Estimates for ideal, clean interfaces

| formula | functional | remark | work of separation [J/m2] |
|---|---|---|---|
| rock-salt NdTe(100) grown on cubic SrS(100) | estimated r²SCAN+rVV10 | this method failed a lab check: work of separation | 0.9 |